- K2GeCl6 (P2_1/c): ML-r2SCAN and r2SCAN+rVV10 high-frequency dielectric constant ε∞ 2.82
- dysprosium oxytelluride (102) [I4/mmm]/magnesium aluminate (110) [Fd-3m]: ML-r2SCAN+rVV10 (remark: this method failed a lab check) work of separation 1.53 J m⁻²
- amorphous silicon yttrium oxide (Si0.51Y0.49O1.755): an ML model of a learned potential ρ_mass 3.81 g/cm³
- amorphous calcium zirconate/single-layer tungsten diselenide insulator-semiconductor interface: ML-r2SCAN with hybrid band edges (remark: a learned potential made the glass; this method failed a lab check) ΔEc (CaZrO3 relative to WSe2) 2.53 eV
- NiAs on Ga2AsP(110): ML-DFT-r2SCAN interfacial energy per unit area (γ_int) 0.93 J m⁻²
- Pm-3m TbHg(111) on P42/mnm MgF2(101): ML-r2SCAN+rVV10 (remark: this method failed a lab check) work of separation 0.91 J m⁻²
- Ca3Al4O9(001) slab (P-1), from the bulk band edges: ML-DFT-HSE06 ionization energy 7.31 eV
- Mg8Ga4CuAg3Se16 (P6_3mc): ML-r2SCAN+rVV10 electron band mass 0.179 mₑ
- Sc9Fe2Sn3B (Pm-3m): ML-r2SCAN+rVV10 formation energy per atom -0.49 eV/atom
- amorphous titanium aluminum lanthanum oxide (Ti0.5Al0.28La0.22O1.75): ML-r2SCAN+rVV10 (remark: a learned potential made the glass) modulus of elasticity 113 GPa
- Im-3m Cs(110) on R3m GeTe(11-20): ML-r2SCAN+rVV10 (remark: this method failed a lab check) work of separation 0.78 J m⁻²
- SrSi2V3(PO4)6 (P1): ML-DFT-HSE06 predicted band gap 1.66 eV
- ThTa3Au2 (P6/mmm): ML-DFT-r2SCAN G 60 GPa
- SrGeO3/K0.5Ag0.5Ta0.5Nb0.5O3 on KTa0.5Nb0.5O3(001): an ML model of a dielectric-dependent hybrid+SOC (remark: this method failed a lab check) band offset VBM(SrGeO3) − VBM(K0.5Ag0.5Ta0.5Nb0.5O3) -0.01 eV
- NiO2 (P-3m1), F on O's site: ML-DFT-HSE06 (remark: further charges may be stable) transition level ε(1+/0) measured from the VBM 1.07 eV
- CrCoPt6 (P4/mmm), (112) surface: ML-RPBE CO adsorption energy (RPBE) -1.48 eV
- GaTiSe (2L): ML-r2SCAN+rVV10 (remark: this method failed a lab check) work of separation 0.414 J m⁻²
- KGdBi2 (P4/nmm): ML-DFT-r2SCAN predicted band gap 0.00 eV
- Ba4NdHf12N18 (P6/mmm): ML-DFT-r2SCAN B0 180 GPa
- Re in Pt at 450 K: ML-DFT-r2SCAN free energy of solute segregation to grain boundaries -0.02 eV
- Ca4Pd3Bi8 (P-4m2): ML-DFT-r2SCAN G 16.2 GPa
- GeNbWO5N (Cc): ML-DFT-HSE06 high-frequency dielectric constant ε∞ 6.26
- LaErP2S6(011) slab (P-1): ML-DFT-r2SCAN specific surface energy 0.31 J m⁻²
- amorphous SiO2/HfO2 interface modified by an oxide layer of 50 at.% Lu and 50 at.% Ti on a cation basis: ML-DFT-r2SCAN (remark: a learned potential made the glass; this method failed a lab check; the HfO2 is largely crystalline) ΔVth -0.091 V